Calculated results with some random noise added

polar orthorhombic HfO2, N on O's site next to a vacancy of O by approximate HSE06 (remark: the host may rearrange around N_O–v_O(+7); N_O–v_O(+7) may not be converged; N_O–v_O(+6) may not be converged; a level of N_O–v_O may be missing) -> transition level above valence band (+7/+6) 0.46 eV
monoclinic ZrO2, Nb occupying one Zr site immediately neighbouring the Ga-on-Zr substitution by approximate HSE06 -> binding energy at E_F = the conduction band's bottom 0.1 eV